Surrogate-model predictions

{"compound": "orthorhombic Cr3C2 (101) on top of B1 TbTe (100)", "method": "ML-estimated r2SCAN+rVV10", "work of separation W_sep [J/m2]": 2.2}
{"compound": "monoclinic Ta2Se3 (10-1) on top of tetragonal RuIn3 (001)", "method": "ML-estimated r2SCAN+rVV10", "remark": "this method failed a lab check: work of separation", "work of separation W_sep [J/m2]": 0.8}
{"compound": "cubic RuAl (111) on top of hexagonal ZnS (0001)B", "method": "ML-estimated r2SCAN+rVV10", "remark": "this method failed a lab check: work of separation", "work of separation W_sep [J/m2]": 2.3}
{"compound": "hexagonal Nb2AlC (0001) on top of orthorhombic Mo2C (010)", "method": "ML-estimated r2SCAN+rVV10", "work of separation W_sep [J/m2]": 5.2}
{"compound": "R-3m Bi(0001) on R-3m NiCl2(0001)", "method": "ML-estimated r2SCAN+rVV10", "remark": "this method failed a lab check: work of separation", "work of separation W_sep [J/m2]": 0.3}
{"compound": "full-Heusler Co2FeAl (111) on top of tetragonal Nb3B2 (100)", "method": "ML-estimated r2SCAN+rVV10", "work of separation W_sep [J/m2]": 4.7}
{"compound": "cubic CoAl (111) on top of hexagonal Ti (0001)", "method": "ML-estimated r2SCAN+rVV10", "work of separation W_sep [J/m2]": 5.4}
{"compound": "fcc Cu (100) on top of monoclinic Pd5B2 (201)", "method": "ML-estimated r2SCAN+rVV10", "work of separation W_sep [J/m2]": 3.3}